# Predictions of a model fitted to DFT for possibly hypothetical materials

Formula  Symmetry  Case  Functional  Heat of solution from its element [eV]
Ta (elemental tantalum)  Im3̄m, No. 229  dilute Y impurity  ML-r²SCAN  2.10
Mo  Im-3m  dilute Ag solute  ML-r²SCAN  1.98
Zr (zirconium)  P6₃/mmc, No. 194  dilute Ge impurity  ML-r²SCAN  -1.07
Al (aluminium)  P6₃/mmc, No. 194  dilute P impurity  ML-r²SCAN  0.66